{"compound": "amorphous Mg₁₅.₅Si₁₃.₇Al₁₂.₄Ti₂.₇O₃₃.₄N₂₂.₃", "method": "ML-HSE06", "remark": "a learned potential made the glass", "predicted gap with tail states [eV]": 3.62}
{"compound": "amorphous Si52Mg48 oxynitride with 7% N", "method": "ML-HSE06", "remark": "a learned potential made the glass", "predicted gap with tail states [eV]": 4.73}
{"compound": "amorphous Al62Sr21Y17 oxide", "method": "ML-HSE06", "remark": "a learned potential made the glass", "predicted gap with tail states [eV]": 5.02}
{"compound": "amorphous Si₂₃.₂Ta₆.₅La₂.₉O₆₇.₃", "method": "ML-HSE06", "remark": "a learned potential made the glass", "predicted gap with tail states [eV]": 5.35}
{"compound": "amorphous Mg44S40Sc16 oxide", "method": "ML-HSE06", "remark": "a learned potential made the glass", "predicted gap with tail states [eV]": 5.53}
{"compound": "amorphous Ge34As5Se61", "method": "ML-r2SCAN+D3", "remark": "a learned potential made the glass", "predicted gap without tail states [eV]": 1.60}
{"compound": "amorphous As74Sc26 oxynitride with 29% N", "method": "ML-r²SCAN", "remark": "a learned potential made the glass", "predicted gap with tail states [eV]": 2.66}
{"compound": "amorphous arsenic-tellurium-selenium (13 at.% As, 77 at.% Te and 10 at.% Se)", "method": "ML-r2SCAN+D3", "remark": "a learned potential made the glass", "predicted gap without tail states [eV]": 0.91}
{"compound": "amorphous Si₃₂.₂La₄O₅₁.₁N₁₂.₈", "method": "ML-HSE06", "remark": "a learned potential made the glass", "predicted gap with tail states [eV]": 4.69}
{"compound": "amorphous As57Al30Y13 oxynitride with 13% N", "method": "ML-r²SCAN", "remark": "a learned potential made the glass", "predicted gap with tail states [eV]": 3.13}
{"compound": "amorphous gallium-antimony-tellurium (7 at.% Ga, 18 at.% Sb and 75 at.% Te)", "method": "ML-HSE06", "remark": "a learned potential made the glass", "predicted gap without tail states [eV]": 1.15}
{"compound": "amorphous Si₂₀.₁Mg₁₁.₅Ti₅.₆O₆₂.₈", "method": "ML-r²SCAN", "remark": "a learned potential made the glass", "predicted gap with tail states [eV]": 3.17}
{"compound": "amorphous antimony-tellurium-selenium (10 at.% Sb, 9 at.% Te and 81 at.% Se)", "method": "ML-r2SCAN+D3", "remark": "a learned potential made the glass", "predicted gap without tail states [eV]": 1.21}
{"compound": "amorphous germanium-arsenic-tellurium-selenium (9 at.% Ge, 35 at.% As, 46 at.% Te and 10 at.% Se)", "method": "ML-HSE06", "remark": "a learned potential made the glass", "predicted gap without tail states [eV]": 1.48}
{"compound": "amorphous arsenic-antimony-sulfur (22 at.% As, 7 at.% Sb and 71 at.% S)", "method": "ML-r2SCAN+D3", "remark": "a learned potential made the glass", "predicted gap without tail states [eV]": 1.92}
{"compound": "amorphous Ge14Ga10S76", "method": "ML-r2SCAN+D3", "remark": "a learned potential made the glass", "predicted gap without tail states [eV]": 2.00}
{"compound": "amorphous Si₂₇.₆La₅.₇Ta₂.₅O₅₂.₆N₁₁.₆", "method": "ML-r²SCAN", "remark": "a learned potential made the glass", "predicted gap with tail states [eV]": 3.26}
{"compound": "amorphous Si₂₃.₉Al₆Sc₅.₃O₆₄.₈", "method": "ML-HSE06", "remark": "a learned potential made the glass", "predicted gap with tail states [eV]": 5.72}
{"compound": "amorphous Si₁₇.₈Ta₈.₉Y₆.₂O₆₇.₁", "method": "ML-HSE06", "remark": "a learned potential made the glass", "predicted gap with tail states [eV]": 5.19}
{"compound": "amorphous Ge₁₉.₈Al₁₁.₆Ti₃.₉O₆₄.₇", "method": "ML-r²SCAN", "remark": "a learned potential made the glass", "predicted gap with tail states [eV]": 3.42}
{"compound": "amorphous La₂₁.₁Al₁₃.₃Si₄.₇O₆₀.₉", "method": "ML-HSE06", "remark": "a learned potential made the glass", "predicted gap with tail states [eV]": 5.26}
{"compound": "amorphous Si₂₀.₅Al₁₂.₆Y₂.₉O₆₄.₁", "method": "ML-HSE06", "remark": "a learned potential made the glass", "predicted gap with tail states [eV]": 5.79}
{"compound": "amorphous Si₂₂.₂Sc₁₀.₉Al₄.₅O₅₁.₇N₁₀.₆", "method": "ML-r²SCAN", "remark": "a learned potential made the glass", "predicted gap with tail states [eV]": 3.44}
{"compound": "amorphous Si₃₃.₈Sc₁O₅₇.₄N₇.₈", "method": "ML-HSE06", "remark": "a learned potential made the glass", "predicted gap with tail states [eV]": 4.99}
{"compound": "amorphous Al₃₀.₅Si₄.₇La₃.₉O₆₀.₉", "method": "ML-r²SCAN", "remark": "a learned potential made the glass", "predicted gap with tail states [eV]": 4.19}
{"compound": "amorphous Ge82Ta18 oxide", "method": "ML-r²SCAN", "remark": "a learned potential made the glass", "predicted gap with tail states [eV]": 3.88}
{"compound": "amorphous As30Sb9S54Se7", "method": "ML-HSE06", "remark": "a learned potential made the glass", "predicted gap without tail states [eV]": 2.44}
{"compound": "amorphous GeSb₃S₆", "method": "ML-r2SCAN+D3", "remark": "a learned potential made the glass", "predicted gap without tail states [eV]": 2.03}
{"compound": "amorphous As42Te20S38", "method": "ML-HSE06", "remark": "a learned potential made the glass", "predicted gap without tail states [eV]": 1.95}
{"compound": "amorphous Si₂₈.₂Ta₄.₁Sc₁.₇O₆₀.₁N₅.₉", "method": "ML-r²SCAN", "remark": "a learned potential made the glass", "predicted gap with tail states [eV]": 3.24}
{"compound": "amorphous Al₂₂.₂Si₁₈.₂O₃₉.₃N₂₀.₃", "method": "ML-HSE06", "remark": "a learned potential made the glass", "predicted gap with tail states [eV]": 4.33}
{"compound": "amorphous antimony-tellurium-selenium (14 at.% Sb, 40 at.% Te and 46 at.% Se)", "method": "ML-HSE06", "remark": "a learned potential made the glass", "predicted gap without tail states [eV]": 1.32}